| formula | theory | remark | rigid work of separation [J/m2] |
|---|---|---|---|
| Se3Hf on amorphous Al2O3 | ML-r²SCAN | a learned potential made the glass | 1.11 |
| a-SiO2 with a MgSc overlayer | ML-r²SCAN | a learned potential made the glass | 1.87 |
| a-HfSiO4 with a LuTa overlayer | ML-r²SCAN | a learned potential made the glass | 2.80 |
| Os on amorphous ZrO2 | ML-r²SCAN | a learned potential made the glass | 2.27 |
| crystalline V3Ag on amorphous HfO2 | ML-r²SCAN | a learned potential made the glass | 2.96 |
| a-Al2O3 with a Ta3Mo overlayer | ML-r²SCAN | a learned potential made the glass | 2.92 |
| a-Al2O3 with a ZrPb overlayer | ML-r²SCAN | a learned potential made the glass | 0.69 |
| a-Al2O3 with a crystalline Ir3Al overlayer, with 7 O/nm² at the interface | ML-r²SCAN | a learned potential made the glass | 2.55 |
| a-SiO2 with an Ag3Ti overlayer | ML-r²SCAN | a learned potential made the glass | 0.41 |
| a-Al2O3 with a crystalline HfAlC2 overlayer, with 4.5 O/nm² at the interface | ML-r²SCAN | a learned potential made the glass | 2.61 |
| a-HfO2 with a Cd3Pt overlayer | ML-r²SCAN | a learned potential made the glass | 0.80 |
| a-SiO2 with an AlMn overlayer | ML-r²SCAN | a learned potential made the glass | 0.64 |